Crystal & Symmetry & System & Theory & Result \\
\hline
tetragonal Zr$_2$Si(001) grown on orthorhombic TiSi(110), lattice match 2 & - & - & ML-r2SCAN+rVV10 & work function of Zr$_2$Si minus that of TiSi 0.12 eV \\
tetragonal SrMgSn$_2$P$_4$(1 1 0) surface & No. 82 & from the bulk band edges & ML-DFT-r2SCAN & electron affinity χ 3.25 eV \\